Rough figures, taken from calculations and perturbed at random

approximate HSE run on monoclinic HfO2 (P21/c), F-Sn pair (F(i)–Sn(Hf)) (remark: Sn_Hf–F_i can rearrange into a lower defect) finished: transition level above valence band (-1/-3) = 4.9 eV
approximate HSE run on sphalerite-type CdTe, In-Ga pair (In(Cd)–Ga(Cd)) finished: binding energy (positive if they attract) (Fermi level at mid-gap) = -0.37 eV